Machine-learning estimates for known or invented materials (not calculations).

ML-r2SCAN+rVV10 run on interface between RuAl(110) and ZrO2-ended cubic perovskite-type BaZrO3(001) (remark: this method failed a lab check) finished: interfacial work of separation = 1.42 J m⁻²
ML-r2SCAN+rVV10 run on interface between Re(0001) and Ti-ended orthorhombic perovskite-type CaTiO3(010) (remark: this method failed a lab check) finished: interfacial work of separation = 1.82 J m⁻²